Machine-learning estimates, not calculations

1. LaB6(111) covered by VNi3(112): ML-estimated r2SCAN+rVV10 work of separation (WoS) 3.14 J/m²
2. Cr(110) on LaAlO3(11−20) (rhombohedral perovskite structure): ML-estimated r2SCAN+rVV10 (remark: this method failed a lab check: a work of adhesion's change between two substrates) interfacial cleavage energy 1.89 J/m²
3. hexagonal MoTe2(0001) covered by Nb3Ge(111): ML-estimated r2SCAN+rVV10 (remark: this method failed a lab check: work of separation) work of separation (WoS) 1.35 J/m²
4. Fm-3m KF(100) on F-43m BeS(110): ML-estimated r2SCAN+rVV10 work of separation (WoS) 0.26 J/m²
5. BaCu2O2(001) covered by PdTe(10-10): ML-estimated r2SCAN+rVV10 (remark: this method failed a lab check: work of separation) work of separation (WoS) 0.94 J/m²
6. Rb2SnCl6(100) covered by NdTe(100): ML-estimated r2SCAN+rVV10 (remark: this method failed a lab check: work of separation) work of separation (WoS) 0.28 J/m²
7. Au(110) covered by IrGe(001): ML-estimated r2SCAN+rVV10 work of separation (WoS) 2.28 J/m²
8. perovskite CaSnO3(100) covered by LaCuO3(11-20): ML-estimated r2SCAN+rVV10 (remark: this method failed a lab check: work of separation) work of separation (WoS) 2.68 J/m²
9. IrF3(01-12) covered by HfB12(110): ML-estimated r2SCAN+rVV10 (remark: this method failed a lab check: work of separation) work of separation (WoS) 2.61 J/m²
10. Li2CN2(101) covered by Al(111): ML-estimated r2SCAN+rVV10 (remark: this method failed a lab check: work of separation) work of separation (WoS) 0.42 J/m²
11. Ta2B(001) covered by Fe(100): ML-estimated r2SCAN+rVV10 work of separation (WoS) 5.51 J/m²
12. Os(0001)/HfGeO4(112) interface: ML-estimated r2SCAN+rVV10 (remark: this method failed a lab check: a work of adhesion's change between two substrates) interfacial cleavage energy 1.99 J/m²
13. Pm-3m FeRh(100) on F-43m GaP(100): ML-estimated r2SCAN+rVV10 (remark: this method failed a lab check: work of separation) work of separation (WoS) 2.81 J/m²
14. MoO3(100) covered by LaCuO3(01-12): ML-estimated r2SCAN+rVV10 (remark: this method failed a lab check: work of separation) work of separation (WoS) 1 J/m²
15. Sb2Te3(0001) covered by NbGa3(112): ML-estimated r2SCAN+rVV10 (remark: this method failed a lab check: work of separation) work of separation (WoS) 0.84 J/m²
16. CdP2(100) covered by IrO2(100): ML-estimated r2SCAN+rVV10 (remark: this method failed a lab check: work of separation) work of separation (WoS) 1.59 J/m²
17. ZrB2(10-11) covered by PtSn2(110): ML-estimated r2SCAN+rVV10 work of separation (WoS) 2.17 J/m²
18. CaAgAs(0001) covered by CoGa(111): ML-estimated r2SCAN+rVV10 (remark: this method failed a lab check: work of separation) work of separation (WoS) 1.88 J/m²
19. ScNiBi(110) covered by LaRu2(110): ML-estimated r2SCAN+rVV10 (remark: this method failed a lab check: work of separation) work of separation (WoS) 2.49 J/m²
20. GaP(100) covered by PaN(100): ML-estimated r2SCAN+rVV10 (remark: this method failed a lab check: work of separation) work of separation (WoS) 1.94 J/m²
21. BaAl2O4(0001) covered by B6O(0001): ML-estimated r2SCAN+rVV10 work of separation (WoS) 2.45 J/m²
22. CuAu(110) covered by TiC(100): ML-estimated r2SCAN+rVV10 work of separation (WoS) 2.19 J/m²
23. Fm-3m Cs2TeBr6(100) on I-4 ZnAl2Se4(100): ML-estimated r2SCAN+rVV10 work of separation (WoS) 0.14 J/m²
24. Nb(110) on Ti-ended Ti3SiC2(0001) (312 MAX structure): ML-estimated r2SCAN+rVV10 (remark: this method has passed no lab check, and failed one on pairs that react) interfacial cleavage energy 4.44 J/m²